Rough figures, taken from calculations and perturbed at random

approximate r2SCAN predicts that migration of the Br interstitial in ordered crystalline InGaZnO₄ (+1 charge state) has a migration barrier Em in the [0 1 0] direction of 1.23 eV.
approximate HSE06 gives the In_Zn-Vac_Se associate in ZnSe an Eb (positive = bound) for In_Zn¹⁺ + Vac_Se⁰ -> (In_Zn-Vac_Se)¹⁺ of 0.75 eV.
approximate HSE06 gives the Si_Hf-Y_Hf associate in monoclinic HfO₂ [P2₁/c] an Eb (positive = bound) for Si_Hf¹⁺ + Y_Hf¹⁻ -> (Si_Hf-Y_Hf)⁰ of 0.98 eV.
approximate HSE06 predicts that the La_Hf-La_Hf associate in HfSiO₄ [I4₁/amd] has an Eb (positive = bound) for n-type limit, EF = Ec of -0.26 eV.
approximate HSE06 gives the Sr_Hf-Ta_Hf associate in ordered Hf₀.₅Zr₀.₅O₂ [Pc] (modeled as an ordered alloy) an Eb (positive = bound) for Sr_Hf²⁻ + Ta_Hf¹⁻ -> (Sr_Hf-Ta_Hf)³⁻ of -0.27 eV.
approximate r2SCAN gives Mo migration by the interstitial mechanism in BeO [P63mc] (wurtzite, charge +2, unpaired electrons: 2) a migration energy for two-dimensional diffusion in the (0 0 1) plane of 1.56 eV.
approximate HSE06 gives the Mg_Al-Si_Al associate in rhombohedral LaAlO₃ an Eb (positive = bound) for Mg_Al¹⁻ + Si_Al¹⁺ -> (Mg_Al-Si_Al)⁰ of -0.18 eV.
approximate HSE06 gives the Mg_Sc-Hᵢ associate in cubic Sc₂O₃ (remark: the host may rearrange around Mg_Sc(+1)) an Eb (positive = bound) for Fermi level at the host's own trapped hole's level of 0.19 eV.
approximate r2SCAN predicts that Vac_Ge-mediated Ga_Ge diffusion in rutile GeO₂ (-5 charge state) (remark: The guest and the vacancy have formal charges of one sign, so they may repel, and be kept together only by the definition) has a migration barrier Em in the [1 1̄ 0] direction of 2.63 eV.
approximate HSE06 predicts that C on Si's site next to S on O's site in alpha-quartz SiO2 [P3221] (remark: C_Si–S_O can rearrange into a lower defect) has an acceptor level (0/1−) below Ec of 0.54 eV.
approximate HSE06 predicts that the S_As-Vac_As associate in GaAs (remark: the host may rearrange around S_As–v_As(0); S_As–v_As can rearrange into a lower defect) has a transition level (2+/0) above Ev of 0.15 eV.
approximate HSE06 gives the In_Cd-In_Cd associate in CdTe an Eb (positive = bound) for EF = Ev + Eg/2 of -0.47 eV.
approximate r2SCAN gives migration of the S interstitial in β-Si₃N₄ (neutral) a migration barrier Em in the [0 0 1] direction of 0.45 eV.
approximate HSE06 gives the Se_Si-Vac_Si associate in Si an Eb (positive = bound) for Se_Si⁰ + Vac_Si¹⁻ -> (Se_Si-Vac_Si)¹⁻ of 2.46 eV.
approximate HSE06 gives Ge on Zr's site next to interstitial O in monoclinic ZrO2 [P21/c] a donor level (1+/0) above Ev of 1.09 eV.
approximate HSE06 gives the C_B-O_N associate in BN [F4̄3m] an Eb (positive = bound) for EF = Ev + Eg/2 of -0.22 eV.